Machine-learning estimates, not calculations

surrogate r2SCAN+rVV10 gives a film of tetragonal Co2B(101) on tetragonal Ga2Te5(101) (remark: this method failed a lab check: work of separation) a work of interfacial separation of 2.14 J m⁻². surrogate r2SCAN+rVV10 gives a film of B2 VTc(110) on bcc Li(100) a work of interfacial separation of 2.37 J m⁻². surrogate r2SCAN+rVV10 predicts that a film of tetragonal Ti5Si4(001) on tetragonal MoO2(100) has a work of interfacial separation of 2.44 J m⁻². surrogate r2SCAN+rVV10 gives Ru(0001) on AlF3(01−12) (rhombohedral trifluoride structure) (remark: this method failed a lab check: a work of adhesion's change between two substrates) a work of separation (WoS) of 0.45 J m⁻². surrogate r2SCAN+rVV10 predicts that a film of cubic VN(100) on rutile RuO2(110) has a work of interfacial separation of 2.14 J m⁻². surrogate r2SCAN+rVV10 predicts that Pm-3m TmIn3(100) on F-43m BP(111)A (remark: this method failed a lab check: work of separation) has a work of interfacial separation of 2.26 J m⁻². surrogate r2SCAN+rVV10 predicts that Pa-3 PdAs2(110) on I4/mmm Gd2BiO2(103) has a work of interfacial separation of 1.27 J m⁻². surrogate r2SCAN+rVV10 gives a film of monoclinic MoO2(100) on trigonal PtSe2(0001) a work of interfacial separation of 0.48 J m⁻². surrogate r2SCAN+rVV10 predicts that a film of hexagonal NdGa2(10-12) on hexagonal TaB2(10-11) has a work of interfacial separation of 2.32 J m⁻². surrogate r2SCAN+rVV10 predicts that a film of cubic Ir(111) on body-centered tetragonal In(110) has a work of interfacial separation of 3.22 J m⁻². surrogate r2SCAN+rVV10 gives P-6m2 WN(10-10) on Pn-3m Cu2O(110) (remark: this method failed a lab check: work of separation) a work of interfacial separation of 1.4 J m⁻². surrogate r2SCAN+rVV10 gives a film of cubic Ar(110) on tetragonal Ba4Sb2O(001) a work of interfacial separation of 0.1 J m⁻². surrogate r2SCAN+rVV10 predicts that a film of hexagonal NbAu2(10-10) on monoclinic NdNbO4(010) (remark: this method failed a lab check: work of separation) has a work of interfacial separation of 1.97 J m⁻². surrogate r2SCAN+rVV10 gives a Ti(0001)/Ni2Si(101) (Co2Si structure) stack (remark: this method has passed no lab check, and failed one on pairs that react) a work of separation (WoS) of 4.69 J m⁻². surrogate r2SCAN+rVV10 gives a film of TiSi2(010) [Fddd] on hexagonal SrIn2P2(0001) (remark: this method failed a lab check: work of separation) a work of interfacial separation of 1.7 J m⁻². surrogate r2SCAN+rVV10 predicts that P4132 Mo3Al2C(100) on P63/mmc Hf2S(10-12) has a work of interfacial separation of 3.87 J m⁻². surrogate r2SCAN+rVV10 gives a film of hexagonal InGaO3(0001) on cubic CaO(100) a work of interfacial separation of 1.08 J m⁻². surrogate r2SCAN+rVV10 predicts that P63/mmc NiAs(10-10) on Pm-3m LaPb3(100) has a work of interfacial separation of 1.68 J m⁻². surrogate r2SCAN+rVV10 gives Cmc21 BaMgF4(010) on F-43m InP(110) a work of interfacial separation of 0.68 J m⁻². surrogate r2SCAN+rVV10 predicts that a film of fcc Pt(100) on cubic YB12(111) has a work of interfacial separation of 5.15 J m⁻². surrogate r2SCAN+rVV10 predicts that a film of hexagonal LaGa2(0001) on δ-Ni2Si(101) has a work of interfacial separation of 2.92 J m⁻². surrogate r2SCAN+rVV10 gives Pnnm CuSe2(010) on P-6m2 WC(10-11) a work of interfacial separation of 2.72 J m⁻². surrogate r2SCAN+rVV10 gives Fm-3m Au(110) on Fd-3m LaRh2(110) a work of interfacial separation of 3.11 J m⁻². surrogate r2SCAN+rVV10 predicts that a Na(110)/ZrSiO4(100) (zircon structure) stack (remark: this method failed a lab check: a work of adhesion's change between two substrates) has a work of separation (WoS) of 0.72 J m⁻².